Estimated by a model fitted to DFT

At the ML-predicted r²SCAN+rVV10 level, the YPd3(110)/BiInO3(010) interface (remark: this method failed a lab check: work of separation) shows a W_sep of 2.52 J/m2.
According to ML-predicted r²SCAN+rVV10, the N-terminated Ti3AlN(111) (antiperovskite type)/Mg(0001) interface (remark: this method has passed no lab check, and failed one on pairs that react) has a W_sep of 1.95 J/m2.